# A fitted model's guesses for known or invented materials (not simulated directly)

At the ML-r2SCAN+rVV10 level, the (011) surface of Ba3Ag6Sn3Te8Se4 (C2221) shows an E$_{vac}$ − E$_{VBM}$ of 5.19 eV.